Estimates for ideal, clean interfaces

## Pm-3m TmIn3(110) on Fm-3m Ir(111)
ML-predicted r2SCAN+rVV10 results
work of separation: 3.47 J m⁻²

## SrSn(010)/CdTe(110) interface
ML-predicted r2SCAN+rVV10 results
remark: this method failed a lab check: work of separation
work of separation: 0.67 J m⁻²

## Cmcm Fe3Al2Si4(010) on P4/mbm Hf3Si2(110)
ML-predicted r2SCAN+rVV10 results
work of separation: 4.65 J m⁻²

## Pt3Sn(111) on an Al-ended LiAlO2(101) (γ-LiAlO2 type) substrate
ML-predicted r2SCAN+rVV10 results
remark: this method failed a lab check: a work of adhesion's change between two substrates
work of separation: 1.26 J m⁻²

## triclinic HfZrO4(101) [baddeleyite (-101)]/SrF2(110) interface
ML-predicted r2SCAN+rVV10 results
work of separation: 1.35 J m⁻²

## Ru2Si(100)/Nb3Sn(110) interface
ML-predicted r2SCAN+rVV10 results
work of separation: 5.86 J m⁻²

## Ti2C(100)/HoTe(100) interface
ML-predicted r2SCAN+rVV10 results
work of separation: 1.75 J m⁻²

## LaMg3(111)/hexagonal MoTe2(0001) interface
ML-predicted r2SCAN+rVV10 results
remark: this method failed a lab check: work of separation
work of separation: 0.91 J m⁻²

## YPd3(100)/ZrGe2(001) interface
ML-predicted r2SCAN+rVV10 results
work of separation: 3.12 J m⁻²

## Pmmn Ag3Sn(001) on I4/m Ti5Te4(110)
ML-predicted r2SCAN+rVV10 results
work of separation: 0.8 J m⁻²

## Pnma Ni2Si(101) on Pmmn Cu3Sn(001)
ML-predicted r2SCAN+rVV10 results
work of separation: 2.7 J m⁻²

## TmTl(100)/Si(100) interface
ML-predicted r2SCAN+rVV10 results
remark: this method failed a lab check: work of separation
work of separation: 3.61 J m⁻²